## β-Al₀.₇₅Ga₁.₂₅O₃–β-AlGaO₃ heterointerface, strained to β-Al₀.₇₅In₀.₂₅GaO₃ (001)
an ML model of a dielectric-dependent hybrid + SOC results
remark: this method failed a lab check
valence band lineup (β-Al₀.₇₅Ga₁.₂₅O₃ measured from β-AlGaO₃): 0.06 eV